Machine-learning estimates, not calculations

{"compound": "periclase (MgO)", "system": "complex formed by F on the O site and Cl on the O site (F_{O}–Cl_{O})", "method": "surrogate HSE06", "remark": "shallow levels aren't counted", "(+2/0) transition level above the valence band [eV]": 6.15}
{"compound": "ferroelectric orthorhombic HfO2", "system": "complex formed by interstitial O and the Hf vacancy (O_{i}–V_{Hf})", "method": "surrogate HSE06", "remark": "shallow levels aren't counted", "(-4/-6) transition level above the valence band [eV]": 3.1}
{"compound": "rutile GeO2", "system": "complex formed by Zn on the Ge site and Al on the Ge site (Zn_{Ge}–Al_{Ge})", "method": "surrogate HSE06", "remark": "shallow levels aren't counted", "(-1/-2) double acceptor level above the valence band [eV]": 1.33}
{"compound": "wurtzite GaN", "space_group": "P63mc", "system": "complex formed by Sr on the Ga site and S on the N site (Sr_{Ga}–S_{N})", "method": "ML-HSE06", "remark": "shallow levels aren't counted", "(+1/0) donor level above the valence band [eV]": 0.39}